Estimates from a network trained on simulations for known or invented materials

Task: estimate the ML-r2SCAN with HSE06 band edges result for a Ta substitutional on Si (TaSi) in Na2 S2 Se2 Si1 Zn1 (C2, #5) (growth conditions most conducive to defect formation) (remark: further charges may be stable).
Answer: defect formation energy E^f for a mid-gap Fermi level 1.4 eV

Task: estimate the ML-r2SCAN meta-GGA result for a (110)-oriented surface of Co2 Ge4 Mn2 Sr3 (I$\bar{4}$3m, #217).
Answer: work function 2.6 eV

Q: What does ML-r2SCAN with HSE06 band edges give for a N substitutional on S (NS) in In1 La3 S6 (R3, #146) (growth conditions most conducive to defect formation) (remark: further charges may be stable)?
A: The defect formation energy E^f for a mid-gap Fermi level is 2.8 eV.

Task: estimate the ML-HSE06 hybrid DFT result for As9 Fe4 O36 Ta3 (P31m, #157).
Answer: optical dielectric constant 3.4

Q: What does ML-r2SCAN meta-GGA give for ScRe2 on AlGaN2(000-1)?
A: The areal energy density of the interface is 0.1 J/m².

Q: What does ML-r2SCAN meta-GGA give for Al8 Hf1 Pt5 Rh1 Ru2 (P6$_{3}$/mmc, #194)?
A: The shear modulus G is 88 GPa.

Task: estimate the ML-r2SCAN+rVV10 result for N and O on each other's sites in Ge14H12GaN5O8 (Aea2) (charge: 0).
Answer: antisite pair formation energy (nearby sites) 1.1 eV

Task: estimate the ML-r2SCAN meta-GGA result for Bi1 O9 V3 (C222$_{1}$, #20).
Answer: static dielectric constant ε$_{0}$ 18

Q: What does ML-r2SCAN meta-GGA give for a (22$\bar{1}$)-oriented surface of Co4 Ga2 O9 (C2/c, #15)?
A: The ionization potential (IP) is 5.8 eV.

Q: What does ML-HSE06 + SOC give for GaSb/Ga$_{0.25}$In$_{0.75}$As, strained to GaAs (110) (remark: this method failed a lab check)?
A: The VBO (GaSb − In$_{0.75}$Ga$_{0.25}$As) is 0.8 eV.

Q: What does ML-r2SCAN+rVV10 give for Zn4CrN4S (I-4)?
A: The electron effective mass is 1.2 mₑ.

Q: What does an ML model of a learned potential give for melt-quenched amorphous 89.5SiO$_{2}$-10.5Sc$_{2}$O$_{3}$ (mol%)?
A: The volumetric mass density is 2.4 g/cm³.

Q: What does ML-r2SCAN meta-GGA give for the (001) surface of RbLu(TeO3)2 (Pnma)?
A: The ionization potential (IP) is 5.3 eV.

Q: What does ML-r2SCAN meta-GGA give for ordered CdSnAs$_{0.5}$P$_{1.5}$ (C2, #5)?
A: The ΔE$_{f}$ is -0.2 eV/atom.

Q: What does ML-r2SCAN meta-GGA give for Rh$_{2}$Si/4H-SiC(0001)?
A: The areal energy density of the interface is 1.4 J/m².

Task: estimate the ML-r2SCAN+rVV10 result for the (10-10) surface of GaAs (P63mc).
Answer: ionization potential (IP) 5.1 eV

Q: What does ML-r2SCAN meta-GGA give for Co1 Ir2 (Cmcm, #63) (remark: without LO-TO splitting)?
A: The highest phonon wavenumber at q = 0 (without LO–TO splitting) is 234 cm⁻¹.

Q: What does ML-r2SCAN meta-GGA give for C2 O7 Sr2 Zn1 (P2$_{1}$2$_{1}$2$_{1}$, #19)?
A: The K$_{0}$ is 71 GPa.

Task: estimate the ML-r2SCAN+rVV10 result for Cmcm Ta$_{3}$N$_{5}$(110) covered by Pm$\bar{3}$m SrMg(110) (remark: this method failed a lab check).
Answer: W$_{sep}$ 1.8 J/m²

Task: estimate the ML-r2SCAN+U result for Bi7 Cu4 Ir4 O24 Rh1 (P$\bar{1}$, #2).
Answer: predicted E$_{gap}$ 0.1 eV

Q: What does ML-r2SCAN+rVV10 give for Pm$\bar{3}$m ThRh$_{3}$(111) covered by I4/mcm Ta$_{5}$Si$_{3}$(110) (remark: this method failed a lab check)?
A: The W$_{sep}$ is 4.7 J/m².

Task: estimate the ML-r2SCAN meta-GGA result for amorphous Mg40Te33Al15Ta12 oxide (remark: a learned potential made the glass).
Answer: dielectric constant κ (static) 14

Task: estimate the ML-r2SCAN meta-GGA result for a (10$\bar{1}$0)-oriented surface of Mn2 O1 (P$\bar{3}$m1, #164).
Answer: work function 3.6 eV

Q: What does ML-r2SCAN+rVV10 give for Ba1 Ge1 S4 Si1 (P2$_{1}$/m, #11)?
A: The shear modulus G is 14 GPa.

Q: What does ML-r2SCAN+rVV10 give for monolayer PtSe$_{2}$ in contact with VN(100)?
A: The work of adhesion W$_{adh}$ for rigid separation is 0.8 J/m².

Q: What does ML-r2SCAN meta-GGA give for Ni alloyed with Re (T = 400 K)?
A: The grain boundary segregation free energy is -0.2 eV.

Q: What does an ML model of a dielectric-dependent hybrid + SOC give for KTaO$_{3}$/NaTaO$_{3}$, strained to PbZr$_{0.25}$Ge$_{0.75}$O$_{3}$ (001) (remark: this method failed a lab check)?
A: The VBO (KTaO$_{3}$ − NaTaO$_{3}$) is 0.1 eV.

Q: What does ML-r2SCAN with HSE06 band edges give for Cr$_{3}$Ge/O-terminated diamond(111) (remark: this method failed a lab check)?
A: The Schottky barrier to the conduction band is 2.8 eV.

Q: What does ML-r2SCAN meta-GGA give for Au1 Ir1 Zn2 (P4/mmm, #123)?
A: The Drude plasma frequency is 5.9 eV.

Q: What does ML-r2SCAN meta-GGA give for a (0001)-oriented surface of F6 Ir1 Mg1 (R$\bar{3}$, #148) (from the bulk band edges)?
A: The ionization potential (IP) is 8.2 eV.

Task: estimate the ML-r2SCAN meta-GGA result for Al1 Au1 Yb1 (Pnma, #62).
Answer: ΔE$_{f}$ -0.8 eV/atom

Task: estimate the ML-r2SCAN meta-GGA result for Ge3 Pr1 Zn1 (I4mm, #107).
Answer: resistivity ρ at 300 K 24 μΩ-cm